Surrogate-model predictions

Fd-3m ZrW2(111) covered by Fm-3m platinum(111) | estimated r2SCAN+rVV10 | work of separation: 6.15 J/m²
R-3 MgPdF6(01-12) covered by P2/c yttrium tantalate (001) | estimated r2SCAN+rVV10 | work of separation: 0.99 J/m²
I4/mmm TaNi2(001) covered by I4/mcm pentamolybdenum trisilicide (100) | estimated r2SCAN+rVV10 | work of separation: 4.78 J/m²
Pm-3m scandium trialuminide (110) covered by Pnma SRO(100) | estimated r2SCAN+rVV10 | work of separation: 3.28 J/m²
P6/mmm aluminum diboride (0001) covered by R-3 Mo3Te4(10-11) | estimated r2SCAN+rVV10 | work of separation: 1 J/m²
P6/mmm yttrium disilicide (11-20) covered by Pm-3m BaMoO3(100) | estimated r2SCAN+rVV10 | work of separation: 2.16 J/m²
Fm-3m Au(100) on I4/mmm TiAl3(001) | estimated r2SCAN+rVV10 | work of separation: 3.5 J/m²
R3m germanium telluride (11-20) covered by I4/mcm Mo5Ge3(110) | estimated r2SCAN+rVV10 (remark: this method failed a lab check: work of separation) | work of separation: 2.29 J/m²
R-3m SnSb2Te4(0001) covered by R-3m RbNdS2(0001) | estimated r2SCAN+rVV10 | work of separation: 0.31 J/m²
Pnma LaInO3(100) on P-4m2 AlGaAs2(112) [zincblende (110)] | estimated r2SCAN+rVV10 | work of separation: 1.61 J/m²
P6_3mc cadmium sulfide (10-10) covered by Pnma bismuth trifluoride (101) | estimated r2SCAN+rVV10 | work of separation: 0.62 J/m²
P63/mmc Co(0001) on Fm-3m ZrB12(100) | estimated r2SCAN+rVV10 | work of separation: 4.37 J/m²